Estimates, from a fitted model

For each compound: ML-estimated Debye temperature [K]; ML-estimated bulk modulus [GPa]; ML-estimated total thermal conductivity [W/(m K)]; ML-estimated formation enthalpy [eV/atom]; ML-estimated rigidity [GPa]
Na4Hf5O12 | 439, 128, 3.4, -3.3, 72
EuNi2Al9 | 426, 88, 28, -0.40, 54
Ga4Se3 (#58) | 258, 40.8, 1.5, -0.59, 25
Ga4GeIr4S16 | 293, 66, 4.8, -0.65, 36
Pr0.98Sb0.324As0.486Te1.21 (#129) | 225, 62, 2.0, -1.4, 33
ErCoB2 | 509, 180, 11, -0.62, 110
Y3Co3MoP5O10 | 439, 114, 2.7, -2.3, 60
Pt0.98Zr0.02 | 238, 286, 52, -0.04, 63